Surrogate-model predictions

PdCu3 (100)/Au (100) | ML-predicted r2SCAN+rVV10 | work of separation: 3.2 J m-2